# A fitted model's guesses for known or invented materials (not simulated directly)

crystal  symmetry  system  functional  remark  result
Nb2Co2InSb  I-42d  Si on Sb's site  ML-r2SCAN with HSE06 band edges  further charges may be stable  (+/0) defect level above the top of the valence band 0.16 eV
Li2Sc9Ni3B51  C2/m, monoclinic  -  ML-r²SCAN  -  K0 189 GPa
Er3Si5 on top of 6H-SiC(0001)  -  -  ML-r²SCAN  -  interface energy 1.35 J m-2
monolayer SnS on TiTe2  -  -  ML-r2SCAN+rVV10 with HSE06 band edges  this method failed a lab check  Schottky barrier height for electrons 1.72 eV
Sc4ZrO  R-3m  -  ML-r²SCAN  -  plasma energy ħω_p 2.06 eV
Hf2Sc9MnV3Fe16  P4/mmm, tetragonal  -  ML-r²SCAN  without LO-TO splitting  top zone-centre optical mode 302 1/cm
film of Al(001) on bismite-type Bi2O3(010)  -  -  ML-r2SCAN+rVV10  this method failed a lab check  interfacial work of separation 1.27 J m-2
1L-WSSe (S side down) on an Y(0001) electrode  -  -  ML-r2SCAN+rVV10 with HSE06 band edges  this method failed a lab check  Schottky barrier height for electrons 0.61 eV
Sr3(CoO3)2  R-3c, rhombohedral  at 300 K  ML-r2SCAN+rVV10  -  κ_lat without phonon-isotope scattering 4.5 W/(m K)
Tl6AuH3F2  C2/m  -  ML-r2SCAN+rVV10  -  conduction-band effective mass 0.29 m_e
Ni(001) on B-ended ScB2(11−21) (aluminium diboride structure)  -  -  ML-r2SCAN+rVV10  this method failed a lab check  interfacial work of separation 4.89 J m-2
AgGaP2Se6  P-31c, trigonal  temperature: 300  ML-r²SCAN  -  average lattice thermal conductivity κL at 300 K without isotope scattering (Boltzmann transport equation, r2SCAN) 0.74 W/(m K)
Sc5Cr5In2Sn3 (001) surface  Pnnm, orthorhombic  -  ML-BEEF-vdW, on RPBE's structures  -  BEEF-vdW adsorption energy of CH3 0.15 eV
Ho3Mn2B6Ir9  P6/mmm, hexagonal  -  ML-r²SCAN  -  plasma energy ħω_p 2.75 eV
Cu2NiSnIr  C2221  -  ML-r²SCAN  -  shear modulus 58 GPa
Fe3ZnN  P1, triclinic  -  ML-r²SCAN  -  shear modulus 74 GPa